These calculated values have been blurred a little, so none is exact

{"formula": "periclase (MgO)", "case": "titanium–vacancy complex (Ti_Mg–Vac_Mg)", "xc": "approximate HSE06", "trap depth E_c − E_t (-/2-) [eV]": 0.82}
{"formula": "wurtzite AlN", "sg": "P63mc", "case": "Zr on Al's site next to interstitial N", "xc": "approximate HSE06", "trap depth E_c − E_t (+/0) [eV]": 3.66}
{"formula": "rutile SnO2", "case": "indium–nitrogen complex (In_Sn–N_O)", "xc": "approximate HSE06", "remark": "at or just beyond a band edge in HSE06", "trap depth E_c − E_t (-/2-) [eV]": -0.53}
{"formula": "alpha-Al2O3", "sg": "R-3c", "case": "interstitial H next to interstitial O", "xc": "approximate HSE06", "remark": "the host may rearrange around H_i–O_i(-3)", "trap depth E_c − E_t (-/3-) [eV]": 1.39}